Estimates, from a fitted model

compound | ML-estimated second-order elastic constant C33 [GPa]
Pr<sub>3</sub>Zn<sub>2</sub>B<sub>12</sub>Ru<sub>12</sub>Au: 345
Ba<sub>0.93</sub>Sr<sub>0.07</sub>TiO<sub>3</sub>: 170
La2Ni2HoO: 124
Mg3Co2I3F7: 55
Ni2HoGe2C: 236
CdBrF (P4/nmm): 43.0
Rb<sub>3</sub>CoCl<sub>5</sub>: 29.0
Sr<sub>3</sub>(HoO<sub>3</sub>)As: 124
LaY<sub>2</sub>IO<sub>4</sub>: 82
Mg<sub>0.033</sub>Ca<sub>0.011</sub>Hf<sub>0.044</sub>Al<sub>0.912</sub>N: 331
AsInO<sub>4</sub>: 157
GaAsSe<sub>4</sub>: 41.6
GdCuRh: 176
LuGa<sub>2</sub>Ni<sub>2</sub>N: 242
CeRhO<sub>5</sub>: 205
Mg<sub>0.035</sub>Ti<sub>0.021</sub>Zr<sub>0.014</sub>Al<sub>0.93</sub>N: 329
OsPtS<sub>4</sub>: 105
Zr<sub>5</sub>GeO<sub>2</sub>: 263
Hf<sub>2.5</sub>Zr<sub>2.5</sub>Ge<sub>3</sub>: 251
Ni<sub>2</sub>GeS<sub>4</sub>: 161
MnP2: 294
CrCuNi<sub>3</sub>: 249
Cs<sub>3</sub>NiMoCl<sub>9</sub>: 33.8
CuIF (#129): 47.3